Learned estimates of DFT results for possibly hypothetical materials:

compound  symmetry  theory  mean phonon frequency [cm-1]
La6Ca23P  Fm-3m  ML-DFT (r2SCAN)  112
La$_{3}$YC$_{8}$  I4/mmm, No. 139  ML-DFT (r2SCAN)  416
Ni$_{2}$FeSb  Fm-3m, No. 225  ML-DFT (r2SCAN)  147
Ca13Mg2Mo16Rh2  P4/mmm  ML-DFT (r2SCAN)  160
Tl2CrO4  Pc  ML-r2SCAN+U  295
YIrSbO6  P312  ML-DFT (r2SCAN)  367
Sc2SiSe  R-3m  ML-DFT (r2SCAN)  205
KSmO$_{2}$  R-3m, No. 166  ML-DFT (r2SCAN)  243